Estimates, from a fitted model

# ML-estimated refractive index; ML-estimated bulk modulus [GPa]; ML-estimated formation enthalpy [eV/atom]; ML-estimated thermal conductivity [W/(cm K)]
HgTe0.07S0.93 is 2.86, 55, -0.24, 0.0063
Na2Ca(SiO3)2 is 1.56, 71, -3.0, 0.0222
Li2Al2Cd8Te5Se7 is 2.53, 42.1, -0.75, 0.0116
CaMg(GeS3)2 is 2.25, 42.0, -1.1, 0.0154
Nb0.8Ta0.2BiO4 (I41/amd) is 2.47, 97, -2.2, 0.0122
LuHO2 (R-3m) is 1.86, 104, -2.9, 0.050
Cs2Pd3H8Se4O16 is 1.76, 19.9, -1.0, 0.0170
Mg(CN)2 is 1.42, 25.2, -0.28, 0.058
Na3Li0.7NiTeO6 (P-1) is 1.79, 91, -1.7, 0.0238
EuCu3RhO6 is 2.73, 135, -1.4, 0.0274
PH4Cl (Pm-3m) is 1.70, 12.0, -0.32, 0.0254
CrFeO4 is 2.43, 70, -1.7, 0.053
MoPdCl6 is 2.35, 16.0, -0.9, 0.0208
NiIF is 2.12, 28.5, -1.2, 0.0361
SrMg(SiO3)2 is 1.67, 104, -3.3, 0.0424
CaTe7In4 is 3.09, 25.5, -0.63, 0.0061